tetragonal Ag4Cu2CaTe2As2S8(100) surface (I-4); ML-r2SCAN+rVV10; valence band maximum below the vacuum level: 5.43 eV